Estimates for ideal, clean interfaces

α-Pt₂Si (100) on top of hexagonal NbAu₂ (10-10)
functional: ML-r2SCAN+rVV10
work of separation: 4 J/m²

tetragonal Hf₂Ge (112) on top of cubic HfO₂ (111)
functional: ML-r2SCAN+rVV10
remark: this method failed a lab check: work of separation
work of separation: 1.65 J/m²

I-42d ZnCN2(100) on Pca21 Bi2MoO6(100)
functional: ML-r2SCAN+rVV10
work of separation: 0.94 J/m²

cubic Li₃Sb (111) on top of monoclinic ScTaO₄ (010)
functional: ML-r2SCAN+rVV10
work of separation: 0.89 J/m²

cubic SnTe (110) on top of cubic GaSb (110)
functional: ML-r2SCAN+rVV10
work of separation: 0.78 J/m²

P63/mmc C(0001) on I-42d CuAlS2(101)
functional: ML-r2SCAN+rVV10
remark: this method failed a lab check: work of separation
work of separation: 0.28 J/m²

AgMg(110) on CaCO3(10−14) (calcite structure)
functional: ML-r2SCAN+rVV10
remark: this method failed a lab check: a work of adhesion's change between two substrates
work of separation: 0.73 J/m²

P-3m1 Mg3Nb6O11(11-20) on R-3m CaCN2(01-12)
functional: ML-r2SCAN+rVV10
work of separation: 1.01 J/m²

cubic DyH₂ (110) on top of cubic TbHg (110)
functional: ML-r2SCAN+rVV10
work of separation: 1.77 J/m²

hexagonal Cd (0001) on top of orthorhombic LaCrO₃ (110)
functional: ML-r2SCAN+rVV10
remark: this method failed a lab check: work of separation
work of separation: 0.76 J/m²

hexagonal WN (10-10) on top of orthorhombic Ru₄Si₃ (001)
functional: ML-r2SCAN+rVV10
work of separation: 1.8 J/m²

CsCl-type NdCd (110) on top of B2 HoMg (110)
functional: ML-r2SCAN+rVV10
work of separation: 2.2 J/m²

rhombohedral Sb (01-15) on top of η′-Cu₆Sn₅ (001)
functional: ML-r2SCAN+rVV10
work of separation: 1.01 J/m²

cubic Lu₂O₃ (110) on top of rhombohedral LaAlO₃ (11-20)
functional: ML-r2SCAN+rVV10
work of separation: 1.84 J/m²

orthorhombic SiSe₂ (100) on top of spinel Mg₂GeO₄ (111)
functional: ML-r2SCAN+rVV10
work of separation: 0.5 J/m²

cubic BP (100) on top of cubic Li₃Sb (100)
functional: ML-r2SCAN+rVV10
work of separation: 1.71 J/m²

Pm-3m MgPd(110) on P63/mmc MoTe2(0001)
functional: ML-r2SCAN+rVV10
remark: this method failed a lab check: work of separation
work of separation: 0.92 J/m²

C49 ZrSi₂ (021) on top of rhombohedral LaCuO₂ (01-12)
functional: ML-r2SCAN+rVV10
remark: this method failed a lab check: work of separation
work of separation: 1.38 J/m²

Pnma Ni2Si(101) on P4/mmm PdHg(110)
functional: ML-r2SCAN+rVV10
work of separation: 2.9 J/m²

tetragonal Nb₅Si₃ (110) on top of orthorhombic P₂O₅ (100)
functional: ML-r2SCAN+rVV10
remark: this method failed a lab check: work of separation
work of separation: 1 J/m²

trigonal SiTe₂ (01-11) on top of rutile IrO₂ (100)
functional: ML-r2SCAN+rVV10
work of separation: 1.97 J/m²

tetragonal V₃B₂ (100) on top of hexagonal ZnO (10-10)
functional: ML-r2SCAN+rVV10
remark: this method failed a lab check: work of separation
work of separation: 2.82 J/m²

Ta (110) on top of HfSi₂ (101) (C49 structure)
functional: ML-r2SCAN+rVV10
remark: this method has passed no lab check, and failed one on pairs that react
work of separation: 4.06 J/m²

tetragonal TaAs (001) on top of tetragonal Ba₃SiO₅ (001)
functional: ML-r2SCAN+rVV10
remark: this method failed a lab check: work of separation
work of separation: 1.19 J/m²

half-Heusler YPtSb (110) on top of rhombohedral RbTmS₂ (10-11)
functional: ML-r2SCAN+rVV10
work of separation: 0.98 J/m²

B2 TbMg (111) on top of rhombohedral CaMgC₂O₆ (10-11)
functional: ML-r2SCAN+rVV10
remark: this method failed a lab check: work of separation
work of separation: 0.98 J/m²

delafossite PtCoO₂ (0001) on top of rhombohedral Y₆WO₁₂ (10-11)
functional: ML-r2SCAN+rVV10
remark: this method failed a lab check: work of separation
work of separation: 2.41 J/m²

A15 Nb₃Au (110) on top of orthorhombic NbB (001)
functional: ML-r2SCAN+rVV10
work of separation: 4.79 J/m²

fcc Pd (110) on top of tetragonal Cu₂CdSnS₄ (001)
functional: ML-r2SCAN+rVV10
remark: this method failed a lab check: work of separation
work of separation: 1.66 J/m²

cubic TiC (100) on top of orthorhombic Ni₃B (010)
functional: ML-r2SCAN+rVV10
work of separation: 3.77 J/m²

monoclinic MoO₂ (10-1) on top of rhombohedral ZnPdF₆ (0001)
functional: ML-r2SCAN+rVV10
remark: this method failed a lab check: work of separation
work of separation: 1.01 J/m²

tetragonal TlSe (211) on top of rock-salt MgO (100)
functional: ML-r2SCAN+rVV10
work of separation: 0.46 J/m²